# Values estimated by a neural network (not first-principles results)

Q: What does ML-r2SCAN+U give for In2MoO6 in P42/mnm?
A: The bulk modulus B is 187 GPa.

Task: estimate the ML-r2SCAN+rVV10 result for Rb2LaNaTe4 in P2/m.
Answer: CBM effective mass 0.57 mₑ

Q: What does ML-r²SCAN give for a film of YN on a-HfSiO<sub>4</sub> (remark: a learned potential made the glass; this method failed a lab check)?
A: The WF_eff is 3.96 eV.

Task: estimate the ML-r²SCAN result for a (1 1 0)-oriented surface of ordered Sc<sub>2</sub>Hf<sub>0.5</sub>Zr<sub>0.5</sub> in C2/c.
Answer: surface energy γ 1.47 J/m2

Q: What does ML-r²SCAN give for amorphous SiO2/HfO2 with an oxide layer of 75% Gd and 25% Y (remark: a learned potential made the glass; this method failed a lab check; the HfO2 is largely crystalline)?
A: The V<sub>th</sub> shift is -0.439 V.

Q: What does ML-r2SCAN+rVV10 give for PtC<sub>4</sub>N<sub>2</sub>H<sub>8</sub>O<sub>4</sub> in bilayer form (remark: this method failed a lab check)?
A: The interlayer separation energy is 0.399 J/m2.

Q: What does ML-r2SCAN+rVV10 with HSE06 band edges give for Fm-3m RbH(100) on I-4 Cu2ZnSnS4(100)?
A: The valence band offset of RbH with respect to Cu<sub>2</sub>ZnSnS<sub>4</sub> is 0.96 eV.

Task: estimate the ML-r2SCAN, quasi-harmonic to first order result for ErMnNi<sub>4</sub> in C2/m.
Answer: direction-averaged linear expansion coefficient α<sub>L</sub>(300 K) computed with the r2SCAN functional 11.7 10⁻⁶/K

Task: estimate the ML-r2SCAN+rVV10 with HSE06 band edges result for F-43m ZnS(110) on P63/mmc WSe2(0001).
Answer: valence band offset of ZnS with respect to WSe<sub>2</sub> -1.64 eV

Q: What does ML-r²SCAN give for the (10-14) surface of Ba4Ag3Ga20 in R3c?
A: The surface energy γ is 0.68 J/m2.

Task: estimate the ML-r²SCAN result for Os on AlP(001).
Answer: interface energy 1.89 J/m2

Task: estimate the ML-r²SCAN result for Ge<sub>3</sub>W<sub>7</sub> in R-3m.
Answer: bulk modulus B 255 GPa